Surrogate-model predictions

ML-estimated r2SCAN+rVV10 gives cubic NiSi2(110) grown on cubic Cs(110) a work of separation of 0.93 J/m².
ML-estimated r2SCAN+rVV10 gives tetragonal CoPt(100) grown on hexagonal Re(10-11) a work of separation of 5.18 J/m².
ML-estimated r2SCAN+rVV10 predicts that Pnma Sb2S3(100) on P4/nmm SnO(001) has a work of separation of 0.26 J/m².
ML-estimated r2SCAN+rVV10 gives C2/m TaAs2(10-1) on I-4 BPO4(100) (remark: this method failed a lab check: work of separation) a work of separation of 0.21 J/m².
ML-estimated r2SCAN+rVV10 predicts that cubic Al(100) grown on tetragonal ZnIn2Se4(001) (remark: this method failed a lab check: work of separation) has a work of separation of 0.99 J/m².
ML-estimated r2SCAN+rVV10 predicts that Fm-3m Rh2P(100) on P-3m1 CaMg2Sb2(0001) (remark: this method failed a lab check: work of separation) has a work of separation of 2.42 J/m².
ML-estimated r2SCAN+rVV10 predicts that orthorhombic PtSi(101) grown on tetragonal Mo2B(101) has a work of separation of 3.72 J/m².
ML-estimated r2SCAN+rVV10 predicts that monoclinic Ir4Si5(10-1) grown on hexagonal Mg(10-10) has a work of separation of 2.19 J/m².
ML-estimated r2SCAN+rVV10 gives cubic HfW2(111) grown on hexagonal LiPd(0001) a work of separation of 4.45 J/m².
ML-estimated r2SCAN+rVV10 predicts that orthorhombic PtSi(100) grown on hexagonal HfB2(10-11) has a work of separation of 3.18 J/m².
ML-estimated r2SCAN+rVV10 predicts that cubic Nb3Ge(110) grown on cubic ThGe(100) has a work of separation of 2.76 J/m².
ML-estimated r2SCAN+rVV10 gives cubic PbS(110) grown on hexagonal SrP(10-10) a work of separation of 1 J/m².
ML-estimated r2SCAN+rVV10 gives cubic NaH(100) grown on tetragonal Ba2HfS4(001) a work of separation of 0.31 J/m².
ML-estimated r2SCAN+rVV10 gives cubic InTe(110) grown on orthorhombic SrTa2O6(100) (remark: this method failed a lab check: work of separation) a work of separation of 0.58 J/m².
ML-estimated r2SCAN+rVV10 gives P3121 Se(10-10) on P4/nmm BiOF(001) a work of separation of 0.26 J/m².
ML-estimated r2SCAN+rVV10 gives tetragonal Hf2Si(101) grown on orthorhombic IrSi(010) a work of separation of 3.87 J/m².
ML-estimated r2SCAN+rVV10 predicts that hexagonal Ti(0001) grown on hexagonal BaAl2O4(0001) (remark: this method failed a lab check: work of separation) has a work of separation of 2.57 J/m².
ML-estimated r2SCAN+rVV10 gives cubic Cu(110) grown on cubic Th(100) a work of separation of 3.23 J/m².
ML-estimated r2SCAN+rVV10 gives Im-3m W(100) on C2/m Ga4GeO8(001) (remark: this method failed a lab check: work of separation) a work of separation of 3.41 J/m².
ML-estimated r2SCAN+rVV10 gives rhombohedral Sb2Te2Se(0001) grown on monoclinic AlNbO4(001) a work of separation of 0.26 J/m².
ML-estimated r2SCAN+rVV10 gives Pm-3m TiRe(110) on Pnma Ir3Si4(100) a work of separation of 4.34 J/m².
ML-estimated r2SCAN+rVV10 gives Pm-3n W(100) on Fm-3m Co2FeAl(100) a work of separation of 5.01 J/m².
ML-estimated r2SCAN+rVV10 predicts that trigonal Co2AlSi2(11-20) grown on cubic Cu3NbSe4(110) (remark: this method failed a lab check: work of separation) has a work of separation of 1.04 J/m².
ML-estimated r2SCAN+rVV10 predicts that Nb(110) on B-terminated TiB2(0001) (aluminium diboride type) (remark: this method has passed no lab check, and failed one on pairs that react) has a work of separation of 6.96 J/m².